At the ML-r2SCAN+rVV10 level, Mg(0001) on a zinc blende-type SiC(110) substrate (remark: this method failed a lab check) shows an ideal work of separation of 2.17 J/m².
According to ML-r²SCAN, amorphous germanium aluminum oxynitride (Ge0.56Al0.44O1.229N0.367) (remark: a learned potential made the glass) has a formation energy per atom (ΔE_f) of -2.12 eV per atom.
At the ML model of the study of adsorption in HSE06+D4 (starting from r2SCAN's structures) level, the ScPt6Sb (210) surface [#225] shows an E_ads(F) from HSE06+D4 of -1.04 eV.
At the ML-r²SCAN level, the Mg–Ga exchange defect in Mg6PdGa [#139] (charge: 0) shows an E_f (close antisite pair) of 0.18 eV.
At the ML-r²SCAN level, Sc3SiO [Pm-3m] shows an incompressibility of 117 GPa.
At the ML-r²SCAN level, Sc6Zn2Bi [#71] shows an estimated band gap of 0.00 eV.
At the ML-r2SCAN+rVV10 level, Sb5Y2Te2 [#123] shows a formation energy of -0.67 eV per atom.
According to ML-r²SCAN, the dilute limit of Zn doping in Ag has a solution energy referenced to the solute's elemental chemical potential of -0.06 eV.
At the ML-r2SCAN with HSE06 band edges level, an AuGa2/3C-SiC(110) stack (remark: this method failed a lab check) shows an n-SBH of 0.68 eV.
At the ML-r2SCAN+rVV10 with HSE06 band edges level, Pm-3m TlCl(110) on I-42d SiO2(100) shows a valence-band offset (TlCl minus SiO2) of 2.92 eV.
According to ML-PBEsol+U, Ba3As2F16 [#148] (remark: without LO-TO splitting) has a top zone-centre optical mode of 654 cm⁻¹.
According to ML-r2SCAN+rVV10 with HSE06 band edges, C on As's site in MgSnAsP [I212121] (remark: further charges may be stable) has an acceptor ionization energy (-/0) of 0.14 eV.
According to ML-r²SCAN, the Ni4Si3 (311) surface [#63] has a surface energy σ of 1.81 J/m².
At the ML-r2SCAN+rVV10 level, Pt(001) on TiO2(001) (anatase structure) (remark: this method failed a lab check) shows an ideal work of separation of 1.38 J/m².
According to ML-HSE06 + spin-orbit coupling, the In0.375Ga0.625As0.4375Sb0.5625/GaSb heterojunction (substrate: GaSb(001)) (remark: this method failed a lab check) has a conduction-band offset (GaSb minus In0.375Ga0.625As0.4375Sb0.5625) of 0.48 eV.
According to an ML model of a dielectric-dependent hybrid + spin-orbit coupling, β-Al0.5In0.25Ga1.25O3/β-Al0.5In0.5GaO3 on β-Al0.75Ga1.25O3(001) (remark: this method failed a lab check) has a conduction-band offset (β-Al0.5In0.5GaO3 minus β-Al0.5In0.25Ga1.25O3) of -0.27 eV.
According to ML-r2SCAN, quasi-harmonic to first order, Hf8Co8Sn4AsP3 [#195] has an average linear CTE at room temperature (r2SCAN) of 8.3 ppm/K.
At the ML-r2SCAN+U level, Li2HfZrO7 [#4] shows an incompressibility of 110 GPa.
At the ML-r2SCAN+rVV10 with HSE06 band edges level, the Cmc2_1 Zn2PN3(100)/F-43m BeSe(110) interface shows a valence-band offset (Zn2PN3 minus BeSe) of -0.59 eV.
According to ML-r²SCAN, the Co–Ga exchange defect in BaCo2Ga2 [#70] (charge: 0) has an E_f (close antisite pair) of 1.14 eV.
According to ML-r2SCAN with HSE06 band edges, the Vac_Ta defect in BeAl2Ta2O9 [#9] (remark: further charges may be stable) has an acceptor ionization energy (-/0) of 1.80 eV.
At the ML-r2SCAN+rVV10 level, amorphous Ge54Sb10Se36 (remark: a learned potential made the glass) shows a formation energy per atom (E_form) of -0.02 eV per atom.
At the ML-r2SCAN+rVV10 level, BaSr4Ga2 [#65] shows an incompressibility of 17.9 GPa.
According to ML-r²SCAN, the CaAlSnF (111) surface [#129] has an E_vac − E_F of 3.53 eV.